Surrogate-model predictions

Crystal; Theory; Remark; Work of separation W_sep [J m-2]
cubic Ir (100)/cubic NiAl (111); surrogate r²SCAN+rVV10; -; 4.98
TiSi2-type RuAl2 (101)/orthorhombic Sr2Si (001); surrogate r²SCAN+rVV10; -; 1.74
interface between Cu (111) and Mo-terminated SrMoO3 (001) (cubic perovskite structure); surrogate r²SCAN+rVV10; this method has passed no lab check, and failed one on pairs that react; 1.66
tetragonal CoPt (001)/bcc Nb (110); surrogate r²SCAN+rVV10; -; 5.48
interface between Sc (0001) and Ti-terminated Ti3AlC2 (0001) (312 MAX structure); surrogate r²SCAN+rVV10; this method has passed no lab check, and failed one on pairs that react; 3.11
interface between Cu (001) and La2SiO5 (100) (X1 oxyorthosilicate structure); surrogate r²SCAN+rVV10; this method failed a lab check: a work of adhesion's change between two substrates; 1.09
hexagonal AuSn (10-10)/hexagonal MoS2 (0001); surrogate r²SCAN+rVV10; this method failed a lab check: work of separation; 0.46
tetragonal TiAl (001)/zinc-blende AlSb (100); surrogate r²SCAN+rVV10; this method failed a lab check: work of separation; 3.27